Machine-learning estimates for materials that may not exist (not first-principles results):

KCr3F9 in Amm2
functional: ML-r2SCAN+rVV10 shifted to the HSE06 gap
predicted absorption onset relative to the band gap: 0.131 eV

H11C12O in C2/m
functional: ML-r2SCAN+rVV10
predicted E_g (direct): 2.37 eV

C10H12MnMg2O6 in C2/c
functional: ML-r2SCAN+rVV10
log-log slope of magnetic moment versus volume: 0.04

Ga2Pt5Th in I4/mmm
functional: ML-DFT-r2SCAN
imaginary part of the interband dielectric function at 5 eV: 10.5

chromium sesquioxide (Cr2O3) in P-31c
functional: ML-DFT-r2SCAN
vibrational free energy at 100 K: 78.7 meV/atom

Ge4La3Pt2Ru2 in Immm
functional: ML-DFT-r2SCAN
imaginary part of the interband dielectric function at 5 eV: 9.1

CsLaSe2 in R-3m, at 300 K
functional: ML-r2SCAN+rVV10
lattice thermal conductivity including grain-boundary scattering (100 nm grains): 2.06 W/(m·K)

Ba2LiNaS8Ta2 in P-1
functional: ML-r2SCAN+rVV10 shifted to the HSE06 gap
refractive index along the c axis at 589 nm: 2.49

Ba2CrVO6 in I-42d, at 300 K
functional: ML-r2SCAN+U
lattice thermal conductivity κ_l in the c direction: 3.7 W/(m·K)

O7ReTb3 in Amm2, at 300 K
functional: ML-DFT-r2SCAN
lattice thermal conductivity including grain-boundary scattering (100 nm grains): 2.12 W/(m·K)

Er5Ga3 on diamond (110)
functional: ML-r2SCAN with HSE06 band edges
remark: this method failed a lab check; 4f levels left out
p-type Schottky barrier: 1.11 eV

Ga2InRh4 in P-31m
functional: ML-DFT-r2SCAN
plasmonic quality factor −ε_1/ε_2 at 633 nm: 0.12

Ag2AuSnY in Pm
functional: ML-DFT-r2SCAN
product of resistivity and electron mean free path along the least favourable axis: 32.3 ×10⁻¹⁶ Ω m²

SrAu2(SeO4)4 in P21
functional: ML-r2SCAN shifted to the HSE06 gap
Abbe number: 23.2

Ag2BPt6 in P4/mmm
functional: ML-DFT-r2SCAN
elastic stiffness constant C11: 289 GPa

Au2SeSiTe in P2_1/c
functional: ML-r2SCAN+rVV10
spin-orbit-corrected formation energy per atom: -0.10 eV/atom